Estimates, from a fitted model

Columns: ML-estimated Young's modulus [GPa]; ML-estimated formation enthalpy [eV/at.]; ML-estimated melting point [K]
Fe13Sn126 [P6_3/mmc], 63 -0.04 603
Ti4AlSi3, 242 -0.76 2136
Ti0.38V0.62C, 480 -0.72 2863
GdAl2.64Ge0.36, 132 -0.54 1662
MgCu2SnPbSe6, 50.0 -0.54 990
Bi2S, 46.5 -0.19 831
Al0.8Co5.056Cu1.264W0.88, 250 -0.10 1434
TlIn3, 15.1 -0.05 451